{"compound": "Nb", "system": "dilute Sc solute", "method": "ML-r²SCAN", "heat of solution from its element [eV]": 0.56}
{"compound": "cubic Mn", "space_group": "#217", "system": "dilute Ir solute", "method": "ML-r²SCAN", "heat of solution from its element [eV]": -1.19}
{"compound": "Pt", "space_group": "Fm-3m", "system": "dilute Mo solute", "method": "ML-r²SCAN", "heat of solution from its element [eV]": -1.81}
{"compound": "rhombohedral C", "space_group": "#166", "system": "dilute In solute", "method": "ML-r²SCAN+rVV10", "heat of solution from its element [eV]": 7.53}
{"compound": "Re", "space_group": "Pm-3n", "system": "dilute S solute", "method": "ML-r²SCAN", "heat of solution from its element [eV]": 1.74}
{"compound": "Bi", "space_group": "C2/m", "system": "dilute Al solute", "method": "ML-r²SCAN+rVV10", "heat of solution from its element [eV]": 0.59}
{"compound": "hexagonal Zr", "space_group": "#194", "system": "dilute Sn solute", "method": "ML-r²SCAN", "heat of solution from its element [eV]": -1.29}